monoclinic MgB<sub>16</sub>N<sub>16</sub> in P2/m, No. 10 was studied in ML-r2SCAN, where its B<sub>0</sub> equals 131 GPa.
NbMnNi4 in I4/mmm was studied in ML-r2SCAN, where its B<sub>0</sub> equals 194 GPa.
Within ML-r2SCAN, SrMg4Ta3 in P4/mmm is found to have a B<sub>0</sub> of 54 GPa.
tetragonal CrMnAu<sub>2</sub> in I-4m2, No. 119 was studied in ML-r2SCAN, where its B<sub>0</sub> equals 129 GPa.